compound, space group, case, theory, remark, result
beryllium(0001)/yttrium fluoride (010) (β-YF3 structure), -, -, ML-r2SCAN+rVV10 with HSE06 band edges, -, Schottky barrier height for electrons 4.01 eV
zirconium trialuminide/c-BN(110) Schottky contact, -, -, ML-DFT (r2SCAN), -, interfacial energy per unit area (γ_int) 3.34 J/m2
Al0.375Ga0.625As/In0.125Al0.3125Ga0.5625P heterojunction (substrate: GaAs(001)), -, -, ML-HSE06 + SOC, this method failed a lab check, band offset CBM(second layer) − CBM(first layer) -0.26 eV
triclinic CaWON2, P1, V_N center, ML-DD-RSH-CAM, further charges may be stable, (+1/0) level relative to the valence band maximum 1.64 eV
monoclinic ordered SiSe0.5S1.5, Cm, Sn_Si center, ML-r2SCAN+rVV10 with HSE06 band edges, further charges may be stable, (0/-1) level relative to the valence band maximum 2.91 eV
hexagonal Mg2Mo3O8, P63mc, Li_Mg center, ML-hybrid DFT (HSE06), further charges may be stable, (0/-1) level relative to the valence band maximum 0.90 eV
amorphous As39Ge13Se48, -, -, an ML model of a learned potential, -, density 4.23 g/cm3
rhombohedral ScZn6Ga4, R-3m, -, "ML-r2SCAN, quasi-harmonic to first order", -, average linear CTE at 300 K (r2SCAN) 20.0 ppm/K
rhombohedral BaAl2Sb2O7, R32, "H_i center, growth conditions most conducive to defect formation", ML-r2SCAN with HSE06 band edges, further charges may be stable, E_form (E_F at midgap) 0.92 eV
hexagonal magnesium carbodiimide, P63/mmc, Mo_Mg center, ML-hybrid DFT (HSE06), further charges may be stable, (+1/0) level relative to the valence band maximum 2.63 eV
"amorphous Na–Hf–Zr–O (26.6 at.% Na, 14 at.% Hf, 6.1 at.% Zr and 53.4 at.% O)", -, -, ML-r2SCAN with HSE06's shift, a learned potential made the glass; this method failed a lab check, predicted E_Tauc 4.99 eV
Zn2Ir3Si2, I4/mmm, (001) surface, ML-DFT (r2SCAN), -, specific surface energy 0.91 J/m2
1L MoSSe (Se side down)/lead(100), -, -, ML-r2SCAN+rVV10, -, work of separation without relaxation 0.38 J/m2
amorphous Si54Al35B11 oxide, -, -, ML-r2SCAN+rVV10, a learned potential made the glass, formation energy per atom -2.97 eV/atom
Pb-doped Au at 850 K, -, -, ML-DFT (r2SCAN), -, grain boundary segregation free energy -0.44 eV
"amorphous Ta–Nb–Al–O (27.3 at.% Ta, 0.86 at.% Nb, 0.57 at.% Al and 71.26 at.% O)", -, -, ML-r2SCAN with HSE06's shift, a learned potential made the glass; this method failed a lab check, predicted E_Tauc 4.63 eV
amorphous La0.6Hf0.4O1.7 on InGaP2, -, -, ML-r2SCAN with hybrid band edges, a learned potential made the glass; this method failed a lab check, band offset CBM(insulator) − CBM(semiconductor) 1.97 eV
amorphous SiO2/HfO2 with an oxide layer of 50% Nb and 50% Ti, -, -, ML-DFT (r2SCAN), a learned potential made the glass; this method failed a lab check; the HfO2 is largely crystalline, V_t shift -0.164 V
orthorhombic Na2AgP, Cmcm, -, ML-r2SCAN+rVV10, without LO-TO splitting, highest Γ-point phonon frequency 317 cm-1
orthorhombic ZrNbB4, Pbam, -, ML-DFT (r2SCAN), -, ΔE_f -0.83 eV/atom
K2RbAgF10, P6, -, ML-DFT (r2SCAN), -, predicted band gap 1.42 eV
"amorphous Ti–Al–O (23.6 at.% Ti, 11.6 at.% Al and 64.7 at.% O)", -, -, ML-r2SCAN+rVV10, a learned potential made the glass, modulus of elasticity in tension 137 GPa
amorphous Ta56Zr27Bi17 oxide, -, -, ML-r2SCAN+rVV10, a learned potential made the glass, density 7.42 g/cm3
monoclinic BiAuO2, C2/c, -, ML-DFT (r2SCAN), -, effective mass of holes 1.18 mₑ